Neural-network predictions for real and hypothetical materials:

With ML-r2SCAN shifted to the HSE06 gap with spin–orbit coupling, we obtain for Hg2Nb2O7 (mercury niobium oxide) in C2/c a Abbe number of 17.9.